ML estimates for materials that may not exist:

With ML-HSE, we obtain for hydrogen in an interstitial position in NbAg3Se2S2 (Cmm2, No. 35) (remark: further charges may be stable) a (+/0) charge transition level above the VBM of 1.04 eV.

Calculations on silicon replacing gallium in yttrium gallium garnet (Ga5Y3O12) with ML-HSE (remark: further charges may be stable) yield a (+/0) charge transition level above the VBM of 5.39 eV.

Calculations on Cd on Ag's site in Ag2CdGeTe4 (I-42m) with ML-r²SCAN+rVV10 with HSE06 band edges (remark: further charges may be stable) yield a (+/0) charge transition level above the VBM of 0.58 eV.

Calculations on I on O's site in V2Te2O9 (P21/c) with ML-HSE (remark: further charges may be stable) yield a (+/0) charge transition level above the VBM of 2.13 eV.

With ML-DD-RSH-CAM, we obtain for iodine replacing tellurium in ScPO3Te (P-1, No. 2) (remark: further charges may be stable) a (+/0) charge transition level above the VBM of 2.20 eV.

With ML-r²SCAN with HSE06 band edges, we obtain for As on S's site in NaInSnS4 (I-4) (remark: further charges may be stable) a (+/0) charge transition level above the VBM of 1.12 eV.

Calculations on bromine replacing oxygen in AgCsO (I4/mmm, No. 139) with ML-HSE (remark: further charges may be stable) yield a (+/0) charge transition level above the VBM of 1.94 eV.

With ML-r²SCAN with HSE06 band edges, we obtain for a silicon antisite on the selenium site in olivine-type Mg2SiSe4 (remark: further charges may be stable) a (+/0) charge transition level above the VBM of 1.42 eV.

Calculations on antimony replacing tin in Sn3TiO8 (Immm, No. 71) with ML-DD-RSH-CAM (remark: further charges may be stable) yield a (+/0) charge transition level above the VBM of 3.69 eV.

With ML-DD-RSH-CAM, we obtain for Se on In's site in YInSe3 (C2/m) (remark: further charges may be stable) a (+/0) charge transition level above the VBM of 0.87 eV.

Calculations on interstitial Tl in Sc5TlTe4S4 (I4/mmm) with ML-r²SCAN with HSE06 band edges (remark: further charges may be stable) yield a (+/0) charge transition level above the VBM of 0.87 eV.

With ML-HSE, we obtain for a native fluorine interstitial in GaTlGeF6 (C2, No. 5) (remark: further charges may be stable) a (+/0) charge transition level above the VBM of 1.22 eV.

With ML-HSE, we obtain for F on O's site in In7GeIrO8 (F-43m) (remark: further charges may be stable) a (+/0) charge transition level above the VBM of 1.41 eV.

With ML-r²SCAN with HSE06 band edges, we obtain for a native lanthanum interstitial in AlLaO3 (Pc, No. 7) (remark: further charges may be stable) a (+/0) charge transition level above the VBM of 4.96 eV.

With ML-HSE, we obtain for silicon replacing nitrogen in HfBaN2 (P4/nmm, No. 129) (remark: further charges may be stable) a (+/0) charge transition level above the VBM of 1.10 eV.

Calculations on hydrogen in an interstitial position in Mo2Na2O7 (P-1, No. 2) with ML-DD-RSH-CAM (remark: further charges may be stable) yield a (+/0) charge transition level above the VBM of 4.26 eV.